## a-ZnO/Si
ML-r2SCAN with hybrid band edges results
remark: a learned potential made the glass; this method failed a lab check
CBO (ZnO minus Si): -0.93 eV

## rhombohedral Sr3P2O8(0001)/hexagonal BN(0001) heterojunction
ML-r2SCAN+rVV10 with HSE06 band edges results
hole barrier from Sr3P2O8 into BN: 1.39 eV